Approximate values from a learned model.

compound & symmetry & functional & result \\
\hline
CuGaO2 & P2 & ML-r2SCAN & electronic permittivity 5.13 \\
AgFe3(SO4)2(OH)6 & R-3m & ML-r2SCAN+U and HSE06 & electronic permittivity 3.26 \\
CuInGeS$_{4}$ & I$\bar{4}$ & ML-HSE06 & electronic permittivity 5.94 \\
double perovskite Ca₂MnWO₆ & - & ML-r2SCAN+U and HSE06 & electronic permittivity 4.38 \\
MnInAlTe$_{4}$ & I$\bar{4}$ & ML-r2SCAN and HSE06 & electronic permittivity 7.26 \\
La$_{2}$HgRuO$_{6}$ & P2$_{1}$/c & ML-HSE06 & electronic permittivity 5.33 \\
Ba2GdThMnFeO9 & Pbam & ML-HSE06 & electronic permittivity 5.01 \\
thallium tantalum selenide (Tl$_{3}$TaSe$_{4}$) & I$\bar{4}$3m & ML-r2SCAN and r2SCAN+rVV10 & electronic permittivity 7.21 \\
NaBe2AlSe4 & C2 & ML-r2SCAN & electronic permittivity 5.07 \\
LiLa3Ti2O9 & P4/mnc & ML-r2SCAN & electronic permittivity 4.99 \\
V$_{2}$OF$_{8}$ & C2/c & ML-r2SCAN & electronic permittivity by r2SCAN 2.53 \\
Al$_{2}$SiTe$_{5}$ & Pnnm & ML-r2SCAN & electronic permittivity 7.74 \\
As$_{8}$S$_{9}$O$_{3}$ & P4/nmm & ML-r2SCAN & electronic permittivity 7.26 \\
Li4Y4HgTeO12 & P-1 & ML-HSE06 & electronic permittivity 3.59 \\
Ba$_{5}$Ta$_{2}$O$_{9}$Cl$_{2}$ & P6$_{3}$/mmc & ML-HSE06 & electronic permittivity 3.20 \\
ZnNi$_{9}$O$_{10}$ & P$\bar{1}$ & ML-r2SCAN+U and HSE06 & electronic permittivity 4.90 \\
Rb2CdNiAs2S2 & C2 & ML-r2SCAN & electronic permittivity 6.59 \\
Rb$_{2}$SnS$_{2}$ & P2$_{1}$/c & ML-r2SCAN & electronic permittivity by r2SCAN 4.16 \\
C$_{6}$H$_{2}$N$_{3}$O$_{7}$Tl & P2$_{1}$/c & ML-r2SCAN & electronic permittivity 3.48 \\
Mg2Hf3O8 & P63mc & ML-HSE06 & electronic permittivity 3.50 \\
PdVO3 & P4mm & ML-HSE06 & electronic permittivity 7.06 \\
Tl$_{2}$MoO$_{6}$ & Pbca & ML-r2SCAN & electronic permittivity 6.76 \\
Zn$_{3}$In$_{6}$W$_{6}$Se$_{22}$S$_{2}$ & P$\bar{1}$ & ML-HSE06 & electronic permittivity 7.98 \\
Lu$_{2}$Nb$_{4}$Se$_{3}$O$_{18}$ & P$\bar{1}$ & ML-r2SCAN & electronic permittivity by r2SCAN 4.49 \\